# Neural-network predictions for materials that may not exist

Task: estimate the ML-r2SCAN result for FeCo₆Mg (P4/mmm).
Answer: intraband plasma frequency 5.9 eV

Task: estimate the ML-r2SCAN result for Sr₂Ac₂O₅ (C2/m).
Answer: hole effective mass 2.2 m_e

Q: What does ML-r2SCAN give for Cs6CdSe4 (P63mc)?
A: The formation enthalpy is -1.3 eV per atom.

Task: estimate the ML-r2SCAN+rVV10 result for UInY₂S₅ (C2/m).
Answer: bulk modulus K 39 GPa

Task: estimate the ML-r2SCAN result for Ni5Pt3 (R-3m).
Answer: intraband plasma frequency 6.2 eV

Task: estimate the ML-r2SCAN+rVV10 result for P₄O₁₀ (phosphorus pentoxide) (R3c) (temp. 300 K).
Answer: lattice thermal conductivity κl in the absence of isotopic disorder 4 W/(m K)

Task: estimate the ML-r2SCAN result for MgGaGeN3 (P-4c2).
Answer: optical dielectric constant 5.0

Q: What does ML-r2SCAN give for the (101) surface of TmAg₂Si₂ (I4/mmm)?
A: The WF is 3.2 eV.

Q: What does ML-r2SCAN give for crystalline Tc/HfO₂ (remark: a learned potential made the glass)?
A: The unrelaxed work of separation is 2.2 J m-2.

Q: What does ML-r2SCAN give for the (103) surface of TmPt₂Si₂ (I4/mmm)?
A: The WF is 4.4 eV.

Q: What does ML-r2SCAN+rVV10 give for monolayer WSi2N4 on NbSe2?
A: The unrelaxed work of separation W_sep is 0.3 J m-2.

Task: estimate the ML-r2SCAN with HSE06 band edges result for As on Ge's site in Ag8GeS6 (Pna21) (remark: further charges may be stable).
Answer: ε(-/0) − Ev 1.3 eV